{"formula": "Mg2TeSe", "sg": "Cm", "case": "Cu at the Mg position", "xc": "ML-r²SCAN+rVV10 with HSE06 band edges", "remark": "further charges may be stable", "transition level above valence band (+1/0) [eV]": 0.24}
{"formula": "(Sc,Na)O_x-inserted amorphous SiO2/HfO2 (inserted cations: 75% Sc, 25% Na)", "xc": "ML-r2SCAN", "remark": "a learned potential made the glass; this method failed a lab check; the HfO2 is largely crystalline", "threshold shift [V]": -0.622}
{"formula": "Bi2TeS2(10-10) surface", "sg": "P321", "xc": "ML-RPBE", "adsorption energy of C by RPBE [eV]": 4.26}
{"formula": "Ca4YCrTe2O6", "sg": "P-1", "xc": "ML-r²SCAN+U", "bulk modulus [GPa]": 76}
{"formula": "amorphous S0.38Ge0.33Sb0.29", "xc": "ML-r²SCAN+rVV10", "remark": "a learned potential made the glass", "density [g/cm³]": 4.48}
{"formula": "amorphous W0.44Al0.33La0.23O2.16", "xc": "ML-r²SCAN with HSE06's shift", "remark": "a learned potential made the glass; this method failed a lab check", "predicted Tauc gap [eV]": 4.42}
{"formula": "Sr7Ga16PoTe16Se16(101) surface", "sg": "P2", "xc": "ML-r2SCAN", "surface energy [J/m2]": 0.31}
{"formula": "amorphous Y0.57Ta0.21Ti0.13Sc0.09O1.78", "xc": "ML-r²SCAN+rVV10", "remark": "a learned potential made the glass", "formation energy [eV/atom]": -3.65}
{"formula": "intermetallic In3Ga2(100) surface", "sg": "P4/mbm", "xc": "ML-r2SCAN", "work function [eV]": 4.07}
{"formula": "intermetallic In3Sn(100) surface", "sg": "Pm-3n", "xc": "ML-r2SCAN", "work function [eV]": 4.01}
{"formula": "intermetallic Y4CaAu5", "sg": "P4/mmm", "xc": "ML-r2SCAN", "formation energy [eV/atom]": -0.90}
{"formula": "cesium protactinium oxide Cs3PaO4", "sg": "Cmmm", "xc": "ML-r²SCAN+rVV10", "mean electron effective mass [m_e]": 0.88}